Machine-learning estimates (not first-principles results):

## monoclinic Nb3Hf2Ca21Si4N27 (space group P21/m)
ML-r2SCAN meta-GGA results
hole density of states mass: 2.42 m_e

## RaH2 (space group P2/c)
ML-r2SCAN meta-GGA results
hole density of states mass: 1.97 m_e